SrHfO3/BiAlO3 interface on Ba0.5Pb0.5ZrO3(001)
functional: an ML model of a dielectric-dependent hybrid + spin-orbit coupling
remark: this method failed a lab check
VBM of the first layer relative to the second layer: -1.01 eV

β-Ga2O3/β-(AlxGa1−x)2O3 (x = 0.75) interface on β-Al0.75Ga1.25O3(010)
functional: an ML model of a dielectric-dependent hybrid + spin-orbit coupling
remark: this method failed a lab check
VBM of the first layer relative to the second layer: 0.13 eV

KTaO3/BaSnO3 interface on SrZrO3(001)
functional: an ML model of a dielectric-dependent hybrid + spin-orbit coupling
remark: this method failed a lab check
VBM of the first layer relative to the second layer: 0.46 eV

PbZrxSn1−xO3 (x = 0.25)/La0.5Bi0.5Al0.25In0.75O3 interface on PbZr0.25Sn0.75O3(001)
functional: an ML model of a dielectric-dependent hybrid + spin-orbit coupling
remark: this method failed a lab check
VBM of the first layer relative to the second layer: -0.04 eV

PbSnO3/AgNbO3 interface on LaGa0.25Sc0.75O3(001)
functional: an ML model of a dielectric-dependent hybrid + spin-orbit coupling
remark: this method failed a lab check
VBM of the first layer relative to the second layer: -0.28 eV

KTaO3/BaZrxTi1−xO3 (x = 0.25) interface on KTaO3(001)
functional: an ML model of a dielectric-dependent hybrid + spin-orbit coupling
remark: this method failed a lab check
VBM of the first layer relative to the second layer: -0.14 eV

AgNbO3/PbSn0.75Ti0.25O3 on KTaO3(001)
functional: an ML model of a dielectric-dependent hybrid + spin-orbit coupling
remark: this method failed a lab check
VBM of the first layer relative to the second layer: 0.11 eV

Sr0.5Pb0.5Zr0.5Hf0.5O3/BaxSr1−xHfO3 (x = 0.5) interface on BaHf0.5Sn0.5O3(001)
functional: an ML model of a dielectric-dependent hybrid + spin-orbit coupling
remark: this method failed a lab check
VBM of the first layer relative to the second layer: 1.10 eV

LaxBi1−xLuO3 (x = 0.5)/BaxSr1−xHfO3 (x = 0.5) interface on PbHf0.75Ti0.25O3(001)
functional: an ML model of a dielectric-dependent hybrid + spin-orbit coupling
remark: this method failed a lab check
VBM of the first layer relative to the second layer: 1.37 eV

PbTiO3/LaScO3 interface on SrHf0.25Ti0.75O3(001)
functional: an ML model of a dielectric-dependent hybrid + spin-orbit coupling
remark: this method failed a lab check
VBM of the first layer relative to the second layer: 1.06 eV

Ba0.5Sr0.5Hf0.75Ti0.25O3/BaxPb1−xSnO3 (x = 0.5) interface on YLuO3(001)
functional: an ML model of a dielectric-dependent hybrid + spin-orbit coupling
remark: this method failed a lab check
VBM of the first layer relative to the second layer: -0.24 eV

β-(InxGa1−x)2O3 (x = 0.125)/β-(InxGa1−x)2O3 (x = 0.25) interface on β-AlIn0.25Ga0.75O3(001)
functional: an ML model of a dielectric-dependent hybrid + spin-orbit coupling
remark: this method failed a lab check
VBM of the first layer relative to the second layer: -0.14 eV

β-Ga2O3/β-AlInxGa1−xO3 (x = 0.25) interface on β-Al2O3(010)
functional: an ML model of a dielectric-dependent hybrid + spin-orbit coupling
remark: this method failed a lab check
VBM of the first layer relative to the second layer: 0.06 eV

β-(InxGa1−x)2O3 (x = 0.25)/β-(AlxGa1−x)2O3 (x = 0.125) interface on β-In0.5Ga1.5O3(001)
functional: an ML model of a dielectric-dependent hybrid + spin-orbit coupling
remark: this method failed a lab check
VBM of the first layer relative to the second layer: -0.02 eV

β-Al0.75In0.5Ga0.75O3/β-(InxGa1−x)2O3 (x = 0.125) interface on β-Al0.75Ga1.25O3(001)
functional: an ML model of a dielectric-dependent hybrid + spin-orbit coupling
remark: this method failed a lab check
VBM of the first layer relative to the second layer: 0.12 eV

LaScO3/PbZrO3 interface on LaInO3(001)
functional: an ML model of a dielectric-dependent hybrid + spin-orbit coupling
remark: this method failed a lab check
VBM of the first layer relative to the second layer: -0.80 eV

PbHfO3/KNbO3 on K0.5Ag0.5TaO3(001)
functional: an ML model of a dielectric-dependent hybrid + spin-orbit coupling
remark: this method failed a lab check
VBM of the first layer relative to the second layer: 0.76 eV

SrTixGe1−xO3 (x = 0.25)/YInO3 interface on Sr0.5Pb0.5SnO3(001)
functional: an ML model of a dielectric-dependent hybrid + spin-orbit coupling
remark: this method failed a lab check
VBM of the first layer relative to the second layer: 0.19 eV

CaZrxGe1−xO3 (x = 0.5)/NaTaxSb1−xO3 (x = 0.25) interface on GdScO3(001)
functional: an ML model of a dielectric-dependent hybrid + spin-orbit coupling
remark: this method failed a lab check
VBM of the first layer relative to the second layer: 0.12 eV

CaHfO3/PbZr0.75Ti0.25O3 on K0.5Ag0.5TaO3(001)
functional: an ML model of a dielectric-dependent hybrid + spin-orbit coupling
remark: this method failed a lab check
VBM of the first layer relative to the second layer: -1.32 eV

Ca0.5Pb0.5HfO3/LaScO3 on PbZr0.5Ti0.5O3(001)
functional: an ML model of a dielectric-dependent hybrid + spin-orbit coupling
remark: this method failed a lab check
VBM of the first layer relative to the second layer: 1.06 eV

β-Al1.25In0.25Ga0.5O3/β-AlIn0.25Ga0.75O3 on β-Ga2O3(001)
functional: an ML model of a dielectric-dependent hybrid + spin-orbit coupling
remark: this method failed a lab check
VBM of the first layer relative to the second layer: -0.08 eV

CaxPb1−xZrO3 (x = 0.5)/Ba0.5Sr0.5Zr0.75Hf0.25O3 interface on KTaO3(001)
functional: an ML model of a dielectric-dependent hybrid + spin-orbit coupling
remark: this method failed a lab check
VBM of the first layer relative to the second layer: 1.55 eV

β-Al1.25In0.25Ga0.5O3/β-AlIn0.5Ga0.5O3 on β-Ga2O3(010)
functional: an ML model of a dielectric-dependent hybrid + spin-orbit coupling
remark: this method failed a lab check
VBM of the first layer relative to the second layer: -0.09 eV